compound; symmetry; system; theory; remark; result
BaSr2InN; P4/mmm; -; ML-r2SCAN+rVV10; -; bulk elastic modulus 38.6 GPa
(H3O)2CsAlAt6; Pa-3; -; ML-DFT-r2SCAN; -; mh* 1.79 m₀
GeSi3; P-4m2; neutral Ge vacancy, Ge-rich; ML-DFT-r2SCAN; -; ΔEf 3.97 eV
Mg15NiS16; Im-3m; -; ML-DFT-r2SCAN; -; high-frequency dielectric constant ε∞ 5.24
AlCr on an a-ZrO2 substrate; -; -; ML-DFT-r2SCAN; "a learned potential made the glass; this method failed a lab check"; Φm,eff 3.65 eV
MnNi2Co3; Cmmm; (130) facet; ML-DFT-r2SCAN; -; surface formation energy 2.43 J m-2
amorphous Ge24Sb21Si2Te53; -; -; ML-r2SCAN+D3; a learned potential made the glass; formation energy E_f 0.04 eV atom⁻¹
Mg2Ni3O8; C2/m; at 300 K; ML-r2SCAN+U; -; lattice thermal conductivity κl in the absence of isotopic disorder 27.4 W m⁻¹ K⁻¹